However they are worded, all statements below give machine-learned estimates of the named method's results, not calculations or measurements. Some random noise has been added.

Turning to the Pd-on-Ge substitution paired with Na at a site normally held by Ge at nearest-neighbour distance in germanium, the ML-HSE06 neutral binding energy (referenced to the two isolated neutral defects, positive if pairing is favoured) amounts to about 1.81 eV.
According to ML-HSE06, the attachment energy (one extra neutral interstitial joining a neutral cluster, positive if bound) for a single Al interstitial added to the dopant-decorated vacancy S4V in silicon equals about 1.2 eV.
Within ML-HSE06, the pair binding energy (energy of the isolated neutral defects minus that of the neutral pair) for vanadium occupying one Si site and interstitial Ru in adjacent positions in the silicon lattice comes to 1.2 eV.
In the ML-HSE06 description of the nearest-neighbour configuration of Au occupying one Si site and the Ga_Si substitutional defect in SiGe, the pair binding energy (neutral charge states, negative if unbound) is 0.7 eV.
